Formula, Space group, Method, Remark, Result
interface between ScIr and diamond(111), -, ML-r²SCAN with HSE06 band edges, this method failed a lab check, electron injection barrier 4.15 eV
monoclinic Cs2Sc3Hg4Ir3Br28, C2, ML-r²SCAN+rVV10, -, CBM effective mass 2.52 mₑ
a-Ca24.2Si19O46N10.8, -, ML-r²SCAN with HSE06's shift, a learned potential made the glass; this method failed a lab check, predicted band gap energy by the Tauc method 5.02 eV
Gd2Pd17, R-3m, ML-DFT-r2SCAN, -, K_0 158 GPa